# Approximate values from a learned model for materials that may not exist

ML-r2SCAN with spin–orbit coupling gives Hg₂CaSO₆ (P2₁) a spin splitting ΔCB of 0.0 meV.
ML-r2SCAN meta-GGA predicts that CuNiLa₂Ge₂ (P6̄m2) has an interband ε2 at 5 eV of 8.6.
ML-r2SCAN+U+rVV10 predicts that Cu₂NaK₂Cl₆ (C2/m) has a hyperbolic bandwidth of 0.398 eV.
ML-r2SCAN meta-GGA gives Ca6MgAl6Zn2Pd (Pmm2) a real part ε1 of the complex permittivity for 633 nm light of -8.3.